ML-RPBE gives the (0001) face of ScLu$_2$In$_2$C$_2$ (P6$_3$/mmc) a CO adsorption energy (RPBE) of -0.41 eV.

ML-r2SCAN predicts that the (100) surface of La11Al17Ga2Ag6 (P-1) has an electron work function of 3.37 eV.

ML-r2SCAN predicts that LaNi$_2$Cu$_2$Al (Cmmm) has an average linear thermal expansion coefficient at 300 K of 12.7 ×10⁻⁶ K⁻¹.

ML-r2SCAN predicts that amorphous Te68Ni32 (remark: a learned potential made the glass; the modulus is about 15% above a fully relaxed glass's) has a Young's modulus (Y) of 27.7 GPa.

ML-r2SCAN+U gives Al2Fe3CoO8 (C2221) (at 300 K) an isotopically pure κ$_{ph}$ of 14.9 W/m·K.

ML-HSE06 predicts that K$_5$CuP$_2$ (P6$_3$/mmc) has an ion-clamped dielectric constant of 4.93.

ML-r2SCAN+rVV10 gives amorphous Si-Al-Ge-O (cation ratio Si:Al:Ge = 38:36:26) (remark: a learned potential made the glass) a density ρ of 2.92 g/cm³.

ML-RPBE predicts that the (100) surface of ThCo2P2 (P4/nmm) has a RPBE adsorption energy of H of -0.70 eV.

ML-r2SCAN+rVV10 gives Pt(111)/TiSi(001) (remark: this method failed a lab check) a reversible work per unit area to separate the interface into two free surfaces of 4.61 J m-2.

ML-r2SCAN gives amorphous B36Al34Si30 oxynitride with 23% N (remark: a learned potential made the glass) a DC dielectric constant of 5.81.

ML-r2SCAN+rVV10 predicts that amorphous Bi6Te41S53 (remark: a learned potential made the glass) has a density ρ of 4.29 g/cm³.

ML-r2SCAN predicts that Y at infinite dilution in copper (Fm$\bar{3}$m) has an E$_{sol}$ relative to the pure solute element of 1.07 eV.

ML-HSE06 predicts that the (2 1 1) face of Sr$_4$Bi$_2$O (I4/mmm) (from the bulk band edges) has an ionization potential of 2.88 eV.

ML-r2SCAN+rVV10 gives LaGaIr$_3$S$_8$O$_{25}$ (P1) a bulk modulus K of 44.7 GPa.

ML-r2SCAN+rVV10 gives Sr3Mg2Bi4 (P63mc) a shear modulus G of 19.3 GPa.

ML-r2SCAN+D4 predicts that Ag$_2$Sc$_4$Se$_7$ (R$\bar{3}$m) has a predicted electronic band gap of 1.19 eV.